ML-r2SCAN gives AgSbSe$_{3}$ (Pnma) a mean linear CTE at room temperature of 18 10⁻⁶/K.

ML-r2SCAN+rVV10 with HSE06 band edges gives I41/amd Sn(110) on F-43m CdS(110) (remark: this method failed a lab check) a φ$_{Bn}$ of 0.3 eV.

ML-r2SCAN gives Ru$_{3}$Ba$_{4}$O$_{10}$ (I4/mmm) an E$_{f}$ of -2.2 eV/atom.

ML-r2SCAN+rVV10 with HSE06 band edges gives P63/mmc Lu(10-10) on Ia-3 Dy2O3(110) (remark: this method failed a lab check; 4f levels left out) a φ$_{Bn}$ of 0.9 eV.